crystal, space group, functional, remark, result
tetragonal Mg5CuIn4, #123, ML-r2SCAN meta-GGA, -, B_0 50.0 GPa
trigonal Y2Cu2SbAsO2, #164, ML-r2SCAN meta-GGA, -, modulus of rigidity (G) 40.9 GPa
InAlP (81.25% In)/HgMgSe (68.75% Hg) interface grown on GaAs(001), -, ML-HSE06 + SOC, this method failed a lab check, conduction band offset E_c(Hg0.6875Mg0.3125Se) − E_c(In0.8125Al0.1875P) -1.09 eV
orthorhombic Hf2Mg2AlGaO9, #60, ML-r2SCAN meta-GGA, -, B_0 181 GPa